Machine-learning estimates, not calculations

- Pm-3m LaSn3(110) on I4/mmm In(101): ML-estimated r²SCAN+rVV10 ideal work of separation (W_sep) 1.1 J m⁻²
- rhombohedral Ni₃Se₂(101̄1)/hexagonal KSnAs(101̄0) junction: ML-estimated r²SCAN+rVV10 (remark: this method failed a lab check: work of separation) ideal work of separation (W_sep) 0.7 J m⁻²
- Pm-3m YPt3(100) on Fddd TiSi2(001): ML-estimated r²SCAN+rVV10 ideal work of separation (W_sep) 4.6 J m⁻²
- cubic Fe(100)/monoclinic As₂Te₃(001) junction: ML-estimated r²SCAN+rVV10 (remark: this method failed a lab check: work of separation) ideal work of separation (W_sep) 2.5 J m⁻²
- SiO₂(101) (P4₁2₁2)/rhombohedral ZnPtF₆(123̄2) junction: ML-estimated r²SCAN+rVV10 ideal work of separation (W_sep) 1.9 J m⁻²
- hexagonal RhTe(101̄1)/orthorhombic BaSi₂O₅(100) junction: ML-estimated r²SCAN+rVV10 (remark: this method failed a lab check: work of separation) ideal work of separation (W_sep) 0.5 J m⁻²
- cubic PbTiO₃(100)/cubic AlP(100) junction: ML-estimated r²SCAN+rVV10 ideal work of separation (W_sep) 2 J m⁻²
- cubic TaN(100)/orthorhombic Ti₃B₄(001) junction: ML-estimated r²SCAN+rVV10 ideal work of separation (W_sep) 5.3 J m⁻²
- CuPd(110) on Ta-ended TaN(10−12) (tungsten carbide structure): ML-estimated r²SCAN+rVV10 (remark: this method has passed no lab check, and failed one on pairs that react) separation work 4.1 J m⁻²
- orthorhombic CoB(210)/rhombohedral Ni₃S₂(011̄2) junction: ML-estimated r²SCAN+rVV10 ideal work of separation (W_sep) 2.9 J m⁻²
- orthorhombic IrGe(011)/cubic PdCu₃(100) junction: ML-estimated r²SCAN+rVV10 ideal work of separation (W_sep) 2.9 J m⁻²
- tetragonal Zr₃Te(100)/cubic Pt(100) junction: ML-estimated r²SCAN+rVV10 ideal work of separation (W_sep) 4.8 J m⁻²